Q: What does ML-hybrid DFT (HSE06) give for a vacant P site in CdGa4P4S in R3m (remark: further charges may be stable)?
A: The (−/0) CTL above the VBM is 1.43 eV.

Q: What does an ML model of the study of adsorption in HSE06 (starting from r2SCAN+rVV10's structures) give for the (110) face of GeSe2 in P21/c?
A: The HSE06 ΔE_ads(O) is 1.92 eV.

Task: estimate the ML-HSE06+SOC result for ZnS0.1875Te0.8125/Cd0.9375Mg0.0625S0.9375Te0.0625 on InP(001) (remark: this method failed a lab check).
Answer: hole barrier from the first layer into the second layer 1.08 eV

Q: What does ML-r2SCAN+rVV10 give for amorphous Si72Ge28 oxynitride with 53% N (remark: a learned potential made the glass)?
A: The formation energy E_f is -1.58 eV atom⁻¹.

Task: estimate the ML-r2SCAN+rVV10 result for a Hf2N2S (0001)/WSe2 (0001) stack, lattice match 2 (remark: this method failed a lab check).
Answer: work of interfacial separation 0.34 J m⁻²

Task: estimate the ML-r2SCAN+rVV10 result for Se6Sr5Zn in C2/m (for T = 300 K).
Answer: κ_L (isotopically pure) 1.10 W m-1 K-1

Q: What does ML-DFT (r2SCAN) give for SrPt on amorphous Al2O3 (remark: a learned potential made the glass; this method failed a lab check)?
A: The effective work function is 3.35 eV.

Task: estimate the ML-DFT (r2SCAN) result for C3La2N6 in R-3c.
Answer: average electron effective mass 2.11 m₀

Q: What does ML-r2SCAN+rVV10 with HSE06 band edges give for Co (0001)/sinoite-structured Si2N2O (110)?
A: The φ_Bn is 4.15 eV.

Q: What does ML-HSE06+SOC give for the Ga0.5625In0.4375As/GaP0.5625Sb0.4375 heterojunction, coherently strained to (001)-oriented InP (remark: this method failed a lab check)?
A: The hole barrier from the first layer into the second layer is -0.21 eV.

Q: What does ML-r2SCAN+rVV10 with HSE06 band edges give for Au (001)/rutile-structured MgF2 (101)?
A: The φ_Bn is 3.82 eV.

Q: What does ML-r2SCAN+rVV10 give for non-crystalline In2O3-Al2O3-Ga2O3-SnO2 (23.6 mol% Al2O3, 11.3 mol% SnO2 and 10.4 mol% Ga2O3, balance In2O3) (remark: a learned potential made the glass)?
A: The formation energy E_f is -2.15 eV atom⁻¹.

Task: estimate the ML-r2SCAN with HSE06 band edges result for N vacancy in AlTiTaN4 in P4122 (remark: further charges may be stable).
Answer: (0/+) CTL above the VBM 1.52 eV

Q: What does ML-DFT (r2SCAN) give for the (Ti_Mg + Mg_Ti) defect complex in AlMgS4Ti in Imma (charge: 0)?
A: The energy cost of swapping two nearby atoms is 0.22 eV.

Q: What does ML-DFT (r2SCAN) give for B3PS3 in Cm?
A: The rigidity modulus is 86 GPa.

Task: estimate the ML-DFT (r2SCAN) result for the (01-12) surface of Ca2Ta3FeSi2B8 in R3m.
Answer: surface energy 2.00 J m⁻²

Q: What does ML-DFT (r2SCAN) give for Ba3GeH3K3O12Si2 in P-1?
A: The low-frequency dielectric constant is 9.8.

Task: estimate the ML-r2SCAN with HSE06 band edges result for BeCu on O-terminated diamond(110) (remark: this method failed a lab check).
Answer: φ_Bn 3.22 eV

Q: What does ML-r2SCAN with HSE06's shift give for non-crystalline Te85Co10Si5 (remark: a learned potential made the glass; this method failed a lab check)?
A: The estimated Tauc bandgap E_g is 0.68 eV.

Task: estimate the ML-r2SCAN+rVV10 result for R-3m Bi2Te2Se(0001) on Ia-3 Sc2O3(100) (remark: this method failed a lab check).
Answer: work of interfacial separation 0.57 J m⁻²

Q: What does ML-DFT (r2SCAN) give for the crystalline AlMgN2/a-HfO2 interface (remark: a learned potential made the glass)?
A: The unrelaxed interfacial separation energy per unit area is 3.15 J m⁻².

Task: estimate the ML-r2SCAN+rVV10 with HSE06 band edges result for P63/mmc NiSb(10-11) on I4/mcm RbN3(001) (remark: this method failed a lab check).
Answer: φ_Bn 2.93 eV

Q: What does ML-DFT (r2SCAN) give for the (22-1) face of CdHg2Te3 in Cc?
A: The surface energy is 0.21 J m⁻².

Q: What does ML-hybrid DFT (HSE06) give for non-crystalline GeO1.38N0.41 (remark: a learned potential made the glass)?
A: The estimated energy gap including band tails is 3.50 eV.

Q: What does ML-r2SCAN+rVV10 give for Ba5PtSe4 in R-3m?
A: The ΔE_f is -2.06 eV atom⁻¹.

Q: What does ML-r2SCAN+rVV10 with HSE06 band edges give for Nb on Ti's site in TiS2 in P-3m1 (remark: further charges may be stable)?
A: The (0/+) CTL above the VBM is 0.46 eV.

Q: What does ML-DD-RSH-CAM give for interstitial H in Sc2W3O12 in Pbcn (remark: further charges may be stable)?
A: The (−/0) CTL above the VBM is 6.78 eV.

Q: What does ML-r2SCAN+U give for the (111) face of NiO6Sr2W in Fm-3m (from the bulk band edges)?
A: The IP is 4.93 eV.

Task: estimate the ML-r2SCAN+rVV10 result for non-crystalline Se40Zr39Si21 (remark: a learned potential made the glass).
Answer: formation energy E_f -0.99 eV atom⁻¹

Q: What does ML-DFT (r2SCAN) give for NiPd2TiZr11 in P4/nmm?
A: The estimated band-gap energy is 0.00 eV.

Task: estimate the ML-r2SCAN+rVV10 result for a neutral C vacancy in Si16C17 in P31m (C-rich).
Answer: ΔE_f 3.50 eV

Task: estimate the ML-DFT (r2SCAN) result for a single thorium impurity atom in Pd.
Answer: solution energy E_sol (elemental solute reference) -3.58 eV